Predictions of a model fitted to DFT for real and hypothetical materials (not first-principles results):

Calculations on Ca30FeVO32 (space group P4/mmm, tetragonal) with ML-r2SCAN+U, with PBEsol+U's ε∞ yield a static εr of 14.

With ML-r²SCAN, we obtain for Sc2Zr5O13 (space group R3, rhombohedral) (evaluated at temperature T = 300 K) a phonon thermal conductivity of the isotopically pure crystal of 2.1 W/(m K).

With ML-r²SCAN, we obtain for Y3Ti2Al9 (space group Immm) a ΔEf of -0.5 eV atom⁻¹.

With ML-r2SCAN+rVV10, we obtain for AgZnAlTe3 (space group Cm, monoclinic) (evaluated at temperature T = 300 K) a phonon thermal conductivity of the isotopically pure crystal of 3.0 W/(m K).

Calculations on a Pm-3m barium stannate (100)/P21/m PbTi3O7(001) heterostructure with ML-r2SCAN+rVV10 with HSE06 band edges yield a VBM of BaSnO3 relative to PbTi3O7 of -1.0 eV.

Calculations on a-SiAlTiOx (Si:Al:Ti = 39:34:27) with ML-r²SCAN (remark: a learned potential made the glass) yield a predicted band gap including tail states of 3.1 eV.

Calculations on a P4/nmm neodymium oxybromide (001)/I4/mcm silver tetrafluoroaurate (100) heterostructure with ML-r2SCAN+rVV10 with HSE06 band edges (remark: 4f levels left out) yield a VBM of NdOBr relative to AgAuF4 of 0.3 eV.

Calculations on KLuGeS4 (space group P21, monoclinic) with ML-r2SCAN+rVV10 yield a compression modulus of 29 GPa.

Calculations on Ce2U3Mo5C10 (space group Pnma, orthorhombic) with ML-r2SCAN, quasi-harmonic to first order yield a mean linear thermal expansion coefficient at 300 K from r2SCAN of 6 ppm/K.

Calculations on amorphous As19Ga19Ge10Te34S18 with ML-r2SCAN+D3 (remark: a learned potential made the glass) yield a form. energy of -0.2 eV atom⁻¹.

Calculations on a (100)-oriented WRu5Ga4 surface (space group P4/mmm, tetragonal) with ML-r²SCAN yield a workfunction of 4.3 eV.

With ML-r2SCAN+rVV10, we obtain for the platinum ditelluride/1L tin disulfide contact an unrelaxed work of separation W_sep of 0.3 J/m².

With ML-r²SCAN, we obtain for Y3Pt3Ga (space group C2/m, monoclinic) a ΔEf of -1.2 eV atom⁻¹.

Calculations on a Fd-3m magnesium aluminate (100)/Fddd titanium disilicide (010) junction with ML-r2SCAN+rVV10 (remark: this method failed a lab check) yield an interface separation energy of 2.3 J/m².

With ML-r²SCAN, we obtain for the (010) surface of Y18Np2Ta6N7 (space group P2/c) a γ_surf of 1.3 J/m².

With ML-r2SCAN, quasi-harmonic to first order, we obtain for Zr4WC4 (space group I4/m, tetragonal) a mean linear thermal expansion coefficient at 300 K from r2SCAN of 5 ppm/K.

Calculations on Fm-3m aluminum(110)/Pnma lanthanum lutetium oxide (111) with ML-r2SCAN+rVV10 with HSE06 band edges (remark: this method failed a lab check) yield an electron barrier height of 2.6 eV.

Calculations on crystalline W3CoN4/alumina, interfacial oxygen 2 nm⁻² with ML-r²SCAN (remark: a learned potential made the glass; this method failed a lab check) yield an effective work function of 4.9 eV.

Calculations on S6H8Be2F6N4 (space group C2/c) with ML-HSE yield a predicted energy band gap of 3.2 eV.

Calculations on YBeGaHfO6 (space group P21, monoclinic) with ML-r²SCAN yield a predicted energy band gap of 5.5 eV.

Calculations on Cr2Ti4O11 (space group P-1, triclinic) with ML-r2SCAN+U yield a shear modulus of 105 GPa.

With ML-r²SCAN, we obtain for amorphous Fe58Si26P16 (remark: a learned potential made the glass; the modulus is about 15% above a fully relaxed glass's) a Young modulus of 169 GPa.

With ML-r2SCAN+rVV10 with HSE06 band edges, we obtain for monolayer ZrSe2 on Cd(0001) (remark: this method failed a lab check) an electron barrier height of 0.2 eV.

With ML-r²SCAN, we obtain for C24H26N2O2Si2 (space group P-1, triclinic) a static εr of 3.7.

Calculations on Na3YSc2S6 (space group Cc, monoclinic) with ML-r²SCAN yield a compression modulus of 53 GPa.

With an ML model of a dielectric-dependent hybrid + spin-orbit coupling, we obtain for BaSn0.5Ge0.5O3/BiYO3 on BaSnO3(001) (remark: this method failed a lab check) a VBM of BaSn0.5Ge0.5O3 relative to BiYO3 of -1.1 eV.

With ML-r²SCAN, we obtain for NaSrPS4 (space group P21/c, monoclinic) a shear modulus of 12 GPa.

With ML-r2SCAN+rVV10, we obtain for CdIn2SiN4 (space group Pmn21, orthorhombic) (temperature: 300) a r2SCAN-BTE orientationally averaged lattice thermal conductivity at 300 K in the isotopically pure limit of 28 W/(m K).

With ML-r²SCAN, we obtain for a (01-15)-oriented Co3TeHgS2 surface (space group R-3m, rhombohedral) a γ_surf of 0.6 J/m².

With ML-r2SCAN+rVV10, we obtain for ordered Ba0.8Ca0.2S (space group R-3m, rhombohedral) a hole eff. mass of 1.1 m_0.

With ML-r²SCAN, we obtain for Ca2Nb3Al30V3Rh4 (space group Cmc21, orthorhombic) a free-carrier plasma frequency of 1.9 eV.

With an ML model of a dielectric-dependent hybrid + spin-orbit coupling, we obtain for the PbTi0.75Zr0.25O3/BiSc0.75Al0.25O3 heterojunction, pseudomorphic on Y0.5Bi0.5Ga0.75Lu0.25O3(001) (remark: this method failed a lab check) a VBM of PbZr0.25Ti0.75O3 relative to BiAl0.25Sc0.75O3 of 0.1 eV.